Approximate values: calculated results with some random noise added.

The shift of the electron barrier obtained with approximate r2SCAN (VASP, relaxed) for Ga_Si at the a-Ti0.50Si0.50/Si contact (plane 3, site 1, 4 Si neighbours, sample 14) is about 0.4 eV.
In the approximate r2SCAN (VASP, unrelaxed, k points: 4) description of substitutional Al on the Ge site coordinated by 5 Ti and 1 Ge (site 1) in an amorphous Ti0.50(Si,Ge)0.50 contact layer on Si0.5Ge0.5 (sample 13), the shift of the electron barrier is -0.2 eV.
For the shift of the electron barrier of P_Si at the a-Ti0.50Si0.50/Si contact (plane 3, site 4, 4 Si neighbours, sample 14), approximate r2SCAN (VASP, unrelaxed, k points: 4) yields -0.3 eV.
With the approximate r2SCAN (Ansatz, on VASP's structure, spin orbit: False) functional, the shift of the electron barrier for B_Si at the a-Hf0.50Si0.50/Si contact (plane 4, site 2, 4 Si neighbours, sample 1) works out to 0.82 eV.
Turning to Ga for Si in plane 3 (site 1, with 4 Si as neighbours) at a contact of amorphous Ti0.50Si0.50 on Si, sample 11, the approximate HSE06 + spin-orbit coupling shift of the electron barrier amounts to 0.2 eV.
With exchange and correlation described by approximate r2SCAN (VASP, relaxed), the shift of the electron barrier for Sn for Si in plane 3 (site 1, with 4 Si as neighbours) at a contact of amorphous Ti0.50Si0.50 on Si, wide sample 7 is 0.05 eV.
The approximate HSE06 (Ansatz, unrelaxed) number for the shift of the electron barrier of the As-on-Ge defect in atomic layer 4 (site 6, next to 2 Ge and 2 Si atoms) of the Si0.5Ge0.5/amorphous Ti0.50(Si,Ge)0.50 junction, wide sample 6 is about -0.56 eV.
The shift of the electron barrier that approximate r2SCAN (VASP, relaxed) assigns to Se for Si in the film (site 13, with 6 Ti and 1 Si as neighbours) at a contact of amorphous Ti0.50Si0.50 on Si, sample 8 is 0.1 eV.
Evaluating the shift of the electron barrier for Sb for Si in the film (site 4, with 8 Ti and 1 Si as neighbours) at a contact of amorphous Ti0.50Si0.50 on Si, sample 23 with approximate r2SCAN (VASP, relaxed) gives 0.06 eV.
Turning to Sb_Si at the a-Ti0.50Si0.50/Si contact (plane 5, site 1, 4 Si neighbours, sample 14), the approximate r2SCAN (VASP, relaxed, spin orbit: False) shift of the electron barrier amounts to -0.76 eV.
We consider As_Ge on the film side of the a-Ti0.50Ge0.50/Ge contact (sample 2, site 12, coordinated by 7 Ti), for which the approximate r2SCAN (VASP, relaxed) shift of the electron barrier is -0.03 eV.
Approximate HSE06 (VASP, unrelaxed, k points: 2) puts the shift of the electron barrier for B for Si in plane 4 (site 4, with 4 Si as neighbours) at a contact of amorphous Ti0.50Si0.50 on Si, sample 14 at about 0.69 eV.
Checked the approximate r2SCAN (VASP, relaxed) shift of the electron barrier for P for Si in plane 2 (site 1, with 1 Ti and 4 Si as neighbours) at a contact of amorphous Ti0.50Si0.50 on Si, sample 11 and got about -0.13 eV.
The approximate r2SCAN (VASP, relaxed) prediction for the shift of the electron barrier of S for Si in plane 1 (site 4, with 3 Ti, 1 Ge and 2 Si as neighbours) at a contact of amorphous Ti0.50(Si,Ge)0.50 on Si0.5Ge0.5, sample 21 is about -0.1 eV.
Estimated shift of the electron barrier for sample 1 of silicon contacted by amorphous Ni0.50Si0.50 with the Si atom at site 4 of plane 2 (adjacent to 2 Ni and 3 Si) replaced by Sb (approximate r2SCAN (VASP, relaxed)): -0.07 eV.
Question: For P at film void site 2 (neighbors Ni ×1, Si ×6) in a-Ni0.50Si0.50/Si contact stack sample #3, what is the shift of the electron barrier in approximate HSE06 + spin-orbit coupling? Answer: about -0.3 eV.
We consider In_Si at the a-Ni0.50Si0.50/Si contact (plane 4, site 4, 4 Si neighbours, sample 3), for which the approximate r2SCAN (VASP, relaxed, spin orbit: False) shift of the electron barrier is 0.30 eV.
Question: For P for Ge in the film (site 6, with 5 Ti, 1 Ge and 1 Si as neighbours) at a contact of amorphous Ti0.50(Si,Ge)0.50 on Si0.5Ge0.5, wide sample 4, what is the shift of the electron barrier in approximate r2SCAN (VASP, relaxed)? Answer: 0.06 eV.
